- P63/mmc MoS2(0001) on R-3m Ba3V2O8(0001): ML-r2SCAN+rVV10 with HSE06 band edges valence-band edge of MoS2 above that of Ba3V2O8 0.14 eV
- rhombohedral GeTe(11-20)/GaP(110): ML-r2SCAN+rVV10 with HSE06 band edges valence-band edge of GeTe above that of GaP 0.80 eV